Machine-learning estimates, not calculations

With ML-estimated r2SCAN+rVV10, we obtain for ScB2(0001) with a Ti8C5(0001) overlayer a work of separation of 8.4 J/m².